# Predictions of a model fitted to DFT for known or invented materials

When the NiSi/3C-SiC(110) contact is calculated with ML-r²SCAN, the interface energy is 2.4 J/m².
We ran ML-r²SCAN on CaFe8Ge18Ag4Zn (P4/mmm) and found that its bulk modulus is 94 GPa.
When O on P's site in Al8SbP7 (F-43m) is calculated with ML-HSE (remark: further charges may be stable), the transition level above valence band (0/-1) is 1.5 eV.
We ran ML-r²SCAN+rVV10 with HSE06 band edges on the TiSe2–ML SnS2 interface (remark: this method failed a lab check) and found that its electron barrier is 0.5 eV.
When amorphous Y48Si27Ba25 oxide is calculated with ML-r²SCAN with HSE06's shift (remark: a learned potential made the glass; this method failed a lab check), the estimated Tauc gap is 5.5 eV.
We ran ML-r²SCAN+rVV10 on the (112) surface of CuTe6Pt6PbW3 (Cm) and found that its work function is 4.6 eV.
We ran ML-r²SCAN+rVV10 on the As(01-12)–ML MoSi2N4 interface and found that its unrelaxed work of separation is 0.3 J/m².
We ran ML-r²SCAN on a dilute solid solution of iridium in tantalum (Im-3m) and found that its heat of solution from its element is -1.9 eV.
We ran an ML model of the study of adsorption in HSE06+D4 (starting from r²SCAN's structures) on a (010)-oriented Ce9Mn6Ge2O28 surface (Cm) and found that its adsorption energy of H2O by HSE06+D4 is -1.1 eV.
When the Rh(100)–ML SnS2 interface is calculated with ML-r²SCAN+rVV10, the unrelaxed work of separation is 5.8 J/m².
When neutral Va_{Cr} in Zn15Cr (P-6m2) (Cr-rich growth conditions) is calculated with ML-r²SCAN, the formation energy is 0.1 eV.
We ran ML-r²SCAN on La3Au2Si4 (C2/m) and found that its estimated band gap is 0.0 eV.
When MgZnSe2 (P-4m2) (temp. 300 K) is calculated with ML-r²SCAN+rVV10, the isotopically pure lattice thermal conductivity is 15 W/(m K).
We ran ML-r²SCAN on TlCa2Ga3Te2Se6 (P2/m) and found that its shear modulus is 14 GPa.
We ran ML-HSE06 with spin–orbit coupling on GaSb/InAs0.3125P0.6875 on InAs(001) (remark: this method failed a lab check) and found that its hole barrier from the first layer into the second is 0.8 eV.
We ran ML-r²SCAN+rVV10 on bilayer NbTiSe2 (remark: this method failed a lab check) and found that its work of separation is 0.45 J/m².
We ran ML-r²SCAN on a neutral Bi vacancy in Mn2BiSb (P4mm) (Bi-rich) and found that its formation energy is 1.1 eV.
We ran ML-r²SCAN on Ag3ScSe3 (R-3c) and found that its formation energy is -0.7 eV per atom.
We ran ML-r²SCAN+rVV10 on bilayer PtAsSe3 (remark: this method failed a lab check) and found that its work of separation is 0.37 J/m².
When a (131)-oriented ZrTi2N3 surface (Cmmm) is calculated with ML-r²SCAN, the work function is 2.5 eV.
When a (110)-oriented CdMgI4 surface (P-43n) is calculated with ML-r²SCAN, the ionization energy is 6.7 eV.
We ran ML-r²SCAN on a (001)-oriented Mg3Ti2Be3WO13 surface (I4/mmm) (from the bulk band edges) and found that its ionization energy is 6.8 eV.
We ran ML-r²SCAN+U on Y2MnPtO6 (P21/c) and found that its hole mass is 2.9 m_e.
When Rb3TlOs2O8 (P-3m1) is calculated with ML-r²SCAN, the hole mass is 17 m_e.
We ran ML-r²SCAN+rVV10 on Ca4Bi2O(001) (I4/mmm) covered by BN(110) (F-43m) (remark: this method failed a lab check) and found that its work of separation is 0.5 J/m².
We ran ML-r²SCAN+rVV10 on neutral Va_{Hg} in HgCdAlTe3 (Cm) (Hg-rich growth conditions) and found that its formation energy is 0.7 eV.
When amorphous Nb2O5-doped SiO2 (11.1 mol% Nb2O5) is calculated with ML-r²SCAN (remark: a learned potential made the glass), the static dielectric constant is 5.3.
When V2TaLa4N (R-3m) is calculated with ML-r²SCAN, the bulk modulus is 56 GPa.
We ran ML-r²SCAN+rVV10 on V3B2(110) (P4/mbm) covered by KF(100) (Fm-3m), coincidence cell 2 (remark: this method failed a lab check) and found that its work of separation is 1.0 J/m².
We ran an ML model of the study of adsorption in HSE06+D4 (starting from r²SCAN's structures) on a (132)-oriented Mg3Au5 surface (Cmmm) and found that its adsorption energy of H by HSE06+D4 is -0.1 eV.
When Tb on Se's site in TeSe2 (Ama2) is calculated with ML-HSE (remark: further charges may be stable; 4f levels left out), the transition level above valence band (+1/0) is 0.7 eV.
When Hf2TeSe3 (P-3m1) is calculated with ML-r²SCAN+rVV10, the electron effective mass is 0.5 electron masses.